CaSO4 (calcium sulfate) in Pbcn by ML-r2SCANh => estimated band gap Eg 7.5 eV
Mg23N16Pt in P1, Si_N defect by ML-r2SCAN with HSE06 band edges (remark: further charges may be stable) => acceptor ionization energy (0/-1) 1.3 eV
Ba2CsO18Sb5Ta2 in P4/mmm by ML-DFT (r2SCAN) => effective mass of holes 1.1 m_e
NdNbO4 (010)/CaO (100) junction by ML-r2SCAN+rVV10 with HSE06 band edges (remark: 4f levels left out) => VBO (film relative to the substrate) -1.4 eV
BiSb3Te6 in P2_1/m, Bi and Sb on each other's sites, charge: 0 by ML-r2SCAN+rVV10 => total energy change on exchanging the positions of two nearby atoms -0.1 eV
Nb (110)/rhombohedral MoB2-type MoB2 (01−12) stack by ML-r2SCAN+rVV10 (remark: this method failed a lab check) => work of separation 4.5 J m-2
LuSb4F13 in I-4 by ML-hybrid DFT (HSE06) => estimated band gap Eg 5.4 eV
BaNbO8V2 in C2/m by ML-r2SCAN+U => plasma frequency ωp 1.2 eV